Formula; Symmetry; Case; Method; Result
CoRuPO6; P-31c; -; ML-r2SCAN+U; C44 70.6 GPa
Ti10In6Sb3Pd12; I4/m; -; ML-DFT-r2SCAN; plasmonic quality factor −ε_1/ε_2 at 633 nm 0.02
CoBi7O12; I212121; at 300 K; ML-DFT-r2SCAN; isochoric heat capacity per unit volume 2.17 MJ/(m³ K)
Ti3Nb2In3N4; P4mm; -; ML-DFT-r2SCAN; T_vis of a 10 nm film 22.6 %
Sr5B4TeO14; P4/mnc; -; ML-DFT-r2SCAN; estimated dE_g^dir/d ln V -3.04 eV
Ca2Hf2Nb4Co3Pd; P2/m; -; ML-DFT-r2SCAN; maximum Drude plasma frequency 2.97 eV
BeSc6Br10; P-1; -; ML-r2SCAN+rVV10 shifted to the HSE06 gap; 589 nm birefringence 0.58
YOsH5; Cmcm; -; ML-r2SCAN shifted to the HSE06 gap; photovoltaic efficiency limit of a 0.5 μm film from direct optical transitions 8.6 %